Estimates, from a fitted model

# ML-estimated Debye temperature [K]; ML-estimated hardness [GPa]; ML-estimated bulk modulus K [gigapascals]; ML-estimated thermal conductivity [W/(m K)]
Ir0.91S0.04Se1.96: 246, 4.50, 120, 4.90
HfHgSe₃: 165, 1.47, 40, 0.83
Cs2Gd3Se6: 178, 1.74, 33, 0.98
RbSe₂: 144, 0.85, 14, 0.65
SrCo₂SnS₄: 289, 2.96, 54, 1.48
ZnMoN₂: 567, 12.3, 260, 17.8
Mn₂.₀₆Ni₀.₆B₂Rh₅ [P4/mbm]: 360, 7.1, 220, 14.0
YSb2Rh2: 251, 4.22, 120, 13.8